Values estimated by a neural network for possibly hypothetical materials (not simulated directly).

ordered Ba0.25Ca0.75La2O4 in P1 by ML-r²SCAN -> high-frequency dielectric constant 3.96